Crystal & Symmetry & Case & Method & Remark & Result \\
\hline
a-SiO$_{2}$/a-HfO$_{2}$ (oxide layer: 75% In + 25% Li) & - & - & ML-DFT (r2SCAN) & a learned potential made the glass; this method failed a lab check; the HfO2 is largely crystalline & threshold shift -0.423 V \\
Cu$_{10}$Si$_{3}$Pd$_{8}$Au$_{9}$ & #42 & - & ML-DFT (r2SCAN) & - & predicted band gap 0.00 eV \\
ZrGa$_{10}$Bi$_{2}$PPb & #162 & - & ML-DFT (r2SCAN) & - & plasma frequency 4.51 eV \\
C$_{18}$H$_{12}$Cl$_{2}$ & #14 & - & ML-r2SCAN+rVV10 & - & hole mass 4.3 m_e \\
KTlW2O8 & P-3m1 & - & ML-hybrid DFT (HSE06) & - & predicted band gap 5.09 eV \\
Li$_{3}$P(0001) with a KF(100) overlayer, coincidence cell 3 & - & - & ML-r2SCAN+rVV10 & this method failed a lab check & work of separation 0.63 J/m² \\
HgBaGeSe$_{4}$(010) & #40 & - & ML-DFT (r2SCAN) & - & surface energy 0.30 J/m2 \\
BeCdZn2Te4 & I-42m & (001) surface & ML-r2SCAN+rVV10 & - & surface energy 0.56 J/m2 \\
Sc–Ge(111) interface & - & - & ML-r2SCAN with HSE06 band edges & this method failed a lab check & electron barrier 0.33 eV \\
Co$_{2}$LaAcK$_{2}$O$_{8}$ & #11 & - & ML-r2SCAN+U & - & hole mass 11.8 m_e \\
CaSrNi4 & F-43m & (110) surface & ML-DFT (r2SCAN) & - & adsorption energy of NH3 by r2SCAN -1.01 eV \\
a-Y$_{0.6}$Al$_{0.4}$O$_{1.5}$–monolayer MoS$_{2}$ interface & - & - & ML-r2SCAN with hybrid band edges & a learned potential made the glass; this method failed a lab check & electron barrier 3.26 eV \\